Estimated by a model fitted to DFT

Si-I, N_i defect and interstitial Cu on neighbouring sites
functional: ML-HSE06
remark: shallow levels aren't counted
+2/+1 charge-state transition energy above the VBM: 0.01 eV